MgBe2Se3 (#44) by ML-r²SCAN -> ε_elec from r2SCAN 5.17
GdSc2BO6 (P21212) by ML-HSE06 -> high-frequency dielectric constant 3.76
YCuF6 (#148) by ML-HSE06 -> high-frequency dielectric constant 2.54
Mg3In6Sn3S8N20 (#11) by ML-r²SCAN -> ε_elec from r2SCAN 6.17
ordered Ga0.5Al0.5Sb (#33) by ML-r²SCAN -> high-frequency dielectric constant 12.3
HgTi4(VO4)6 (#87) by ML-r²SCAN -> ε_elec from r2SCAN 5.31
KPO3NH3 (#164) by ML-HSE06 -> high-frequency dielectric constant 2.34
LiBiMo4O14 (#79) by ML-HSE06 -> high-frequency dielectric constant 3.78
LiAlO2 (#166) by ML-r²SCAN -> ε_elec from r2SCAN 2.89
ZrGa2B2O8 (#12) by ML-r2SCAN+U and HSE06 -> high-frequency dielectric constant 3.55
ordered K0.5Na1.5ZnBi4O13 (#13) by ML-r²SCAN -> high-frequency dielectric constant 4.77
Na3LaTa4O12F2 (#166) by ML-r²SCAN -> ε_elec from r2SCAN 4.11